These calculated values have been blurred a little, so none is exact

{"compound": "monoclinic HfO2", "space_group": "P21/c", "system": "nearest-neighbour pair of Sc occupying one Hf site and one Ca atom in place of a host Hf atom", "method": "approximate HSE06", "remark": "the host may rearrange around Ca_Hf–Sc_Hf(-1)", "ε(-1/-3) − E_V [eV]": 1.64}
{"compound": "α-Al2O3", "system": "complex of a Hf atom occupying an Al site and a Si_Al substitution", "method": "approximate HSE06", "transition level above valence band (+2/0) [eV]": 5.24}